# Surrogate-model predictions (not calculations)

ML-r2SCAN predicts that a ZrNi2Si2 contact to InAlAs2 (110) has an interfacial energy of 1.15 J/m^2. ML-r²SCAN+rVV10 gives K(110) on B-ended VB2(0001) (aluminium diboride structure) (remark: this method failed a lab check) an ideal work of separation (W_sep) of 1.77 J/m^2. ML-HSE06 gives Zn3Be2O2N2 in R-3m an εs of 11.0. ML-r²SCAN on a learned potential's paths predicts that germanium vacancy hopping in hexagonal vanadium digermanide (VGe2) in P6422 (path: the easiest) has a barrier height for migration of 0.32 eV.